Estimates, from a fitted model

Columns: ML-estimated linear thermal expansion coefficient [10⁻⁶/K]; ML-estimated compression modulus [GPa]
Ba0.98Sr0.02ZrO3, 7.2, 160
PrLa3Tl3, 13, 47
Cs3AgMo2O8, 26, 29
Rb7PH2Br4O5, 33, 21
Mg0.81Fe0.19O, 11, 160
CaPt, 15, 90
Ta4Y2C5, 7.1, 210
YSi2HO6 (C2/c, no. 15), 7.7, 90
BaSm2Fe2O7, 10, 150
CuKHg, 34, 23
Ba3Sc2S5Br2, 15, 46
CeHO (P63/mmc, no. 194), 13, 90
Al4GeC4, 7.4, 170
Ga2Mo3O12, 11, 36
Ca0.28Sr0.72MoO4, 13, 72
LaO (Fm-3m, no. 225), 11, 130